Calculated results with some random noise added

We ran approximate HSE06 on N on O's site next to Sr on Zr's site in monoclinic ZrO2 (P21/c) (remark: N_O–Sr_Zr(+5) may not be converged) and found that its E(5+/3+) - E_VBM is 0.1 eV.

When a molybdenum–oxygen defect pair (Mo(In)–O(i)) in bixbyite diindium trioxide is calculated with approximate HSE06, the E_b (neutral defects, energy cost of separating the pair) is 2.03 eV.

When a gold–nitrogen defect pair (Au(Si)–N(Si)) in Si (elemental silicon) is calculated with approximate HSE06 (remark: at or just beyond a band edge in HSE06), the E_CBM - E(-/2-) is 0.13 eV.

When C on B's site next to N on B's site in h-BN (P63/mmc) is calculated with approximate HSE06, the E(+/0) - E_VBM is 3.28 eV.

When Al on Zn's site next to S on O's site in wurtzite ZnO (P63mc) is calculated with approximate HSE06, the E_b (neutral defects, energy cost of separating the pair) is -0.65 eV.

When a carbon–oxygen defect pair (C(Si)–O(i)) in beta-trisilicon tetranitride is calculated with approximate HSE06 (remark: C_Si–O_i(0) can rearrange into a lower defect; C_Si–O_i can rearrange into a lower defect), the E_b ((C(Si)–O(i))^× formed from C(Si)^× + O(i)^×, energy cost of separating the pair) is 1.31 eV.

When a tin–fluorine defect pair (Sn(Hf)–F(i)) in baddeleyite-type hafnium(IV) oxide is calculated with approximate HSE06 (remark: Sn_Hf–F_i(+1) can rearrange into a lower defect; Sn_Hf–F_i(+1) is lower with its parts further apart; Sn_Hf–F_i can rearrange into a lower defect; F_i(+1) can rearrange into a lower defect; F_i can rearrange into a lower defect), the E_b (Fermi level at the host's own trapped hole's level, energy cost of separating the pair) is -0.22 eV.

When a scandium–beryllium defect pair (Sc(Ga)–Be(i)) in GaN (gallium mononitride) is calculated with approximate HSE06, the E_b (n-type limit, E_F = E_c, energy cost of separating the pair) is 0.23 eV.

We ran approximate HSE06 on a lithium substitutional on magnesium in MgO (magnesium monoxide) and found that its acceptor ionization energy (0/-) is -0.04 eV.

We ran approximate r2SCAN on Zn migration by the interstitial mechanism in GaP (F-43m) (zinc-blende, charge +2) and found that its migration barrier for 3D diffusion is 0.48 eV.

When Al on Si's site next to O on C's site in 3C-SiC (F-43m) is calculated with approximate HSE06 (remark: Al_Si(0) may not be converged), the E_b (p-type limit, E_F = E_v, energy cost of separating the pair) is 1.49 eV.

When a silicon–hydrogen defect pair (Si(Ga)–H(i)) in GaAs (gallium monoarsenide) is calculated with approximate HSE06, the E_b ((Si(Ga)–H(i))^× formed from Si(Ga)^• + H(i)′, energy cost of separating the pair) is 0.97 eV.

When a magnesium–magnesium defect pair (Mg(Al)–Mg(Al)) in theta-aluminum(III) oxide (C2/m) is calculated with approximate HSE06, the E_b (p-type limit, E_F = E_v, energy cost of separating the pair) is 0.29 eV.

We ran approximate r2SCAN on Mg migration by the interstitial mechanism in TiO2 (P42/mnm) (rutile, charge +2) and found that its E_m along [0 0 1] is 0.42 eV.

We ran approximate HSE06 on a nitrogen–tungsten defect pair (N(O)–W(In)) in monoclinic InGaZnO4 (indium gallium zinc oxide) (P2/m) (ordered alloy) and found that its E_b ((N(O)–W(In))^• formed from N(O)′ + W(In)^••, energy cost of separating the pair) is 0.95 eV.

We ran approximate HSE06 on a calcium–zinc defect pair (Ca(Al)–Zn(Al)) in AlN (aluminium nitride) and found that its E_b ((Ca(Al)–Zn(Al))^× formed from Ca(Al)^× + Zn(Al)^×, energy cost of separating the pair) is 0.58 eV.